compound  symmetry  case  theory  formation energy before relaxation [eV]
Mo$_{3}$Ga$_{2}$Te (molybdenum gallium telluride)  No. 213  neutral Ga vacancy, in the gallium-rich limit  ML-r2SCAN  2.20